Values estimated by a neural network.

Pt₂Ga₃Ge (Pnma, no. 62), neutral Ga vacancy, Ga-rich chemical potentials
functional: ML-r²SCAN
formation energy E_f: 1.4 eV

Mn₄N₅ (C2/m, no. 12), neutral N vacancy, N-rich chemical potentials
functional: ML-r²SCAN
formation energy E_f: 0.3 eV

LiMnVO₄ (C2/c, no. 15), neutral Li vacancy, Li-rich chemical potentials
functional: ML-r²SCAN
formation energy E_f: 3.6 eV

Al₅ZnCuO₁₀ (Amm2, no. 38), neutral O vacancy, O-rich chemical potentials
functional: ML-r²SCAN
formation energy E_f: 1.9 eV

CH₄BaN₆O₄ (P1̄, no. 2), neutral O vacancy, O-rich chemical potentials
functional: ML-r²SCAN
formation energy E_f: 2.4 eV

Ba₁₂Ga₂Te₃As₆S₃ (I4̄2d, no. 122), neutral Te vacancy, Te-rich chemical potentials
functional: ML-r2SCAN+rVV10
formation energy E_f: 4.2 eV

Ba₂Ga₅Ge₃ (Ibam, no. 72), neutral Ge vacancy, Ge-rich chemical potentials
functional: ML-r²SCAN
formation energy E_f: 0.6 eV

Bi₂Ge₂O₇ (C2/m, no. 12), neutral O vacancy, O-rich chemical potentials
functional: ML-r²SCAN
formation energy E_f: 2.7 eV

RbSi (P31c), neutral Si vacancy, Si-rich
functional: ML-r²SCAN
formation energy E_f: 1.3 eV

YRh2Ge (I4/mmm), neutral Y vacancy, Y-rich
functional: ML-r²SCAN
formation energy E_f: 2.6 eV

Pd₂Ge₃O₈ (C2/m, no. 12), neutral O vacancy, O-rich chemical potentials
functional: ML-r²SCAN
formation energy E_f: 3.6 eV

Bi₂Cu(SO₄)₂(TeO₃)₂ (P1̄, no. 2), neutral Cu vacancy, Cu-rich chemical potentials
functional: ML-r²SCAN
formation energy E_f: 3.6 eV

CuSbSe2 (Pnma), neutral Se vacancy, Se-rich
functional: ML-r2SCAN+rVV10
formation energy E_f: 2.0 eV

Mg₂NF (R3̄m, no. 166), neutral N vacancy, N-rich chemical potentials
functional: ML-r²SCAN
formation energy E_f: 4.7 eV

Nb₄RhC₂ (Cmcm, no. 63), neutral Nb vacancy, Nb-rich chemical potentials
functional: ML-r²SCAN
formation energy E_f: 3.4 eV

Ir2CoGa (Fm-3m), neutral Ir vacancy, Ir-rich
functional: ML-r²SCAN
formation energy E_f: 0.2 eV

Ba₄GeN₄ (P2₁/c, no. 14), neutral N vacancy, N-rich chemical potentials
functional: ML-r²SCAN
formation energy E_f: 1.3 eV

Y7Al2Te2 (Imm2), neutral Te vacancy, Te-rich
functional: ML-r²SCAN
formation energy E_f: 4.1 eV

Sr₂HgN₂ (I4/mmm, no. 139), neutral N vacancy, N-rich chemical potentials
functional: ML-r²SCAN
formation energy E_f: 0.7 eV

Sc₆Sb₃TeSe₂ (C2/m, no. 12), neutral Te vacancy, Te-rich chemical potentials
functional: ML-r²SCAN
formation energy E_f: 3.7 eV

Hg₄ZnTe₅ (P3m1, no. 156), neutral Hg vacancy, Hg-rich chemical potentials
functional: ML-r2SCAN+rVV10
formation energy E_f: 1.0 eV

PrBi₁₂O₂₀ (C2/m, no. 12), neutral O vacancy, O-rich chemical potentials
functional: ML-r²SCAN
formation energy E_f: -0.1 eV

SbTe (P3̄m1, no. 164), neutral Te vacancy, Te-rich chemical potentials
functional: ML-r2SCAN+rVV10
formation energy E_f: 1.5 eV

La₂Au₆Ge (P3̄m1, no. 164), neutral Ge vacancy, Ge-rich chemical potentials
functional: ML-r²SCAN
formation energy E_f: 0.9 eV